ML-r2SCAN meta-GGA predicts that a stack with a mixed oxide of vanadium (75%) and thorium (25%) between amorphous SiO2 and amorphous HfO2 (remark: a learned potential made the glass; this method failed a lab check; the HfO2 is largely crystalline) has a threshold-voltage change (ΔVTH) of -0.238 V. ML-r²SCAN+rVV10 gives the orthorhombic BaAu2P4(001)/face-centered cubic Au(100) interface (remark: this method failed a lab check) an ideal work of separation (W_sep) of 1.81 J m⁻². ML-HSE06 hybrid DFT predicts that triclinic C11H11Y3Se2 in P-1, No. 2 has a predicted Eg of 2.94 eV. ML-r2SCAN meta-GGA predicts that an isolated Te impurity in cubic W in Im-3m, No. 229 has an E_sol relative to the pure solute element of 3.34 eV. ML-r²SCAN+rVV10 gives triclinic Rb2TiCl6 in P1, No. 1 (for T = 300 K) a lattice thermal conductivity κ_pure of isotopically pure material of 0.48 W/(m·K). an ML model of a dielectric-dependent hybrid + SOC gives the junction between BaTiO3 and LaScO3, coherently strained to (001)-oriented LaInO3 (remark: this method failed a lab check) a valence band discontinuity ΔEv (positive if higher in BaTiO3) of 0.39 eV. ML-r2SCAN meta-GGA gives a crystalline AgIr electrode on a-Al2O3, with 7 interfacial O atoms per nm² (remark: a learned potential made the glass; this method failed a lab check) an effective work function of 6.25 eV. ML-HSE06 hybrid DFT gives the monoclinic MgSeO4·H2O (0 1 0) surface in C2/c, No. 15 (from the bulk band edges) an IP of 9.55 eV. ML-r2SCAN meta-GGA predicts that Rh in Co at 600 K has a ΔG_seg (bulk → GB) of -0.23 eV. ML-r²SCAN, from the Fermi surface gives orthorhombic Zn3Re8Ge in P222, No. 16 an average Drude plasma frequency of 3.02 eV. ML-r²SCAN+rVV10 predicts that bilayer CuBiP2S6 (remark: this method failed a lab check) has a work of adhesion (Wad) of 0.266 J m⁻². ML-r²SCAN+rVV10 predicts that orthorhombic Ba2SrGd6Te4Se8 in Pbca, No. 61 (for T = 300 K) has a lattice thermal conductivity κ_pure of isotopically pure material of 1.27 W/(m·K). ML-r2SCAN meta-GGA gives monoclinic AuGaS2 in C2/m, No. 12 (remark: without LO-TO splitting) a highest optical phonon frequency at Γ of 408 cm^-1. ML-r2SCAN meta-GGA predicts that orthorhombic SrInSn2 in Cmcm, No. 63 has an electrical resistivity at 300 K of 39.9 μΩ cm. ML-r²SCAN+rVV10 with HSE06 band edges gives α-Ti3SiC2(0001) on M-fergusonite PrNbO4(010) (remark: this method failed a lab check; 4f levels left out) an n-type barrier height of 0.70 eV. ML-r2SCAN meta-GGA predicts that the tetragonal NaY2CuO5 (1 1 0) surface in P4/mmm, No. 123 has a WF of 4.69 eV.